| crystal | space group | system | functional | remark | result |
|---|---|---|---|---|---|
| TaNbMn | I4mm | (100)-oriented surface | ML-r2SCAN meta-GGA | - | work function φ 3.69 eV |
| KV4FeS9 | P321 | - | ML-r2SCAN meta-GGA | - | compression modulus 30.3 GPa |
| HoMnGeO5 | P-1 | - | ML-r²SCAN+U | without LO-TO splitting | top zone-centre optical mode 822 cm^-1 |
| MgCo2Nb2O8 | C2/m | - | ML-r²SCAN+U and HSE06 | - | total (electronic + ionic) dielectric constant 12.5 |
| ordered Mg0.25Hg0.5Cd0.25Te | I-42m | Co replacing Mg, under the most favorable growth conditions for the defect | ML-r²SCAN+rVV10 with HSE06 band edges | further charges may be stable | defect formation energy at mid-gap 0.43 eV |
| olivine-type LiNiAsO4 | - | - | ML-r²SCAN+U | - | effective mass of holes 4.3 mₑ |
| NaSmF4 | P1 | - | ML-r2SCAN meta-GGA | - | average electron effective mass 0.75 mₑ |
| Al3Ru in contact with amorphous ZrO2 | - | - | ML-r2SCAN meta-GGA | a learned potential made the glass; this method failed a lab check | effective workfunction Φ_eff 3.63 eV |